Crystal	Symmetry	Case	Theory	Remark	Result
Sr3Si6O9N4	P3, No. 143	at 300 K	ML-DFT-r2SCAN	-	lattice contribution to thermal conductivity in the isotopically pure limit 2.1 W/m·K
Ga0.58Sn0.25In0.17Ox glass	-	-	ML-r2SCAN+rVV10	a learned potential made the glass	ΔEf -1.9 eV/atom
silicon zinc oxynitride glass (Zn/(Si+Zn) = 0.15, N/(N+O) = 0.26)	-	-	ML-r2SCAN+rVV10	a learned potential made the glass	ΔEf -2.3 eV/atom
Nb5Si3/SiGe(001) interface	-	-	ML-r2SCAN with HSE06 band edges	this method failed a lab check	barrier height ΦBn 0.6 eV